{"compound": "AlAs0.75P0.25/indium arsenide heterojunction, pseudomorphic on Zn0.6875Cd0.3125S(001)", "method": "ML-HSE06 + SOC", "estimated band gap of the first layer [eV]": 1.90}
{"compound": "monoclinic Ba2ClTe2", "space_group": "P2_1/c", "method": "ML-r2SCAN+rVV10 shifted to the HSE06 gap", "refractive index n (λ → ∞)": 2.38}
{"compound": "orthorhombic Cu2Ga5Al2Ca3", "space_group": "Cmmm", "method": "ML-DFT (r2SCAN)", "ratio of absorption cross-section to particle volume for a small sphere suspended in water at wavelengths of 400 to 700 nm [μm²/μm³]": 15.1}
{"compound": "CaIrMnGa", "space_group": "R3m", "method": "ML-DFT (r2SCAN)", "heat of formation with spin-orbit effects included [eV per atom]": -0.48}
{"compound": "Au2ZnSe2", "space_group": "Ibam", "method": "ML-DFT (r2SCAN)", "C13 [GPa]": 30}
{"compound": "tetragonal zinc diphosphide", "space_group": "I4_122", "method": "ML-DFT (r2SCAN)", "double refraction": 0.194}
{"compound": "orthorhombic BiTe3", "space_group": "Cmcm", "method": "ML-r2SCAN+rVV10", "modulus of elasticity [GPa]": 30.9}
{"compound": "triclinic C26H34Cl2Bi6Ni", "space_group": "P-1", "method": "ML-r2SCAN+rVV10 shifted to the HSE06 gap", "Abbe number V_d": 14.2}
{"compound": "rhombohedral GaCdAsSe", "space_group": "R3m", "method": "ML-r2SCAN+rVV10 and r2SCAN", "effective g_33 along the optimum direction [mV m/N]": 15}
{"compound": "interface between ZrGa2 and 4H-SiC(000-1)", "method": "ML-r2SCAN with HSE06 band edges", "remark": "this method failed a lab check", "Schottky barrier Φ_p [eV]": 1.53}
{"compound": "AuSn4Se2O", "space_group": "P2/m", "method": "ML-r2SCAN+rVV10", "smallest principal plasma frequency [eV]": 3.60}
{"compound": "tetragonal AgAlCl2F2", "space_group": "I-42m", "method": "ML-DFT (r2SCAN)", "band gap E_g neglecting spin-orbit coupling (r2SCAN) [eV]": 3.47}